| formula | functional | remark | density ρ [g cm⁻³] |
|---|---|---|---|
| (Sc$_2$O$_3$)$_{0.713}$(P$_2$O$_5$)$_{0.139}$(SrO)$_{0.148}$ glass | ML-r²SCAN+rVV10 | a learned potential made the glass | 3.71 |